# Machine-learning estimates for real and hypothetical materials (not first-principles results)

ML-RPBE predicts that the (11-20) face of hexagonal TiAgZn4 in P6/mmm has a S adsorption energy (RPBE) of -1.96 eV.
an ML model of the study of adsorption in HSE06+D4 (starting from r²SCAN's structures) predicts that the (10-1) face of monoclinic Ba2In3GaSe2S9 in P2_1 has an adsorption energy of hydrogen from HSE06 with the D4 dispersion correction of 0.19 eV.
ML-r2SCAN gives the (11-23) face of rhombohedral LiIr6Al5 in R-3m a meta-GGA (r2SCAN) adsorption energy for *F of -1.16 eV.
ML-RPBE predicts that the (001) face of tetragonal LaZrSb in P4/nmm has a H adsorption energy (RPBE) of -0.21 eV.